Estimates, from a fitted model

For each compound: ML-estimated band gap [electron-volts]; ML-estimated melting point [K]
Be3P2: 1.6 1981
Cs3Sb1.5B0.5Cl9: 3.0 756
Sc1.9Co0.1O3: 4.3 2467
Tb0.8Tm1.2O3: 5.1 2516
rubidium tetrachloropalladate (P4/mmm, no. 123): 2.0 751
CsTb9Zn3CdSe18: 2.0 1600
CeRb1.6Tl0.4P2S7: 2.4 1067
InP0.9Sb0.1: 1.1 1186